Machine-learning estimates, not calculations

Calculations on cubic ScPt(110)/rhombohedral Bi(01-12) with ML-r²SCAN+rVV10 yield a W_sep of 1.5 J m⁻².
Calculations on Rh(001) on MoB(112) (α-MoB structure) with ML-r²SCAN+rVV10 (remark: this method has passed no lab check, and failed one on pairs that react) yield a W_sep of 4.9 J m⁻².
Calculations on cubic PdCu3(100)/cubic TiRe(110) with ML-r²SCAN+rVV10 yield a W_sep of 4.2 J m⁻².
Calculations on cubic Ir2P(100)/W(100) (Im-3m) with ML-r²SCAN+rVV10 yield a W_sep of 6.3 J m⁻².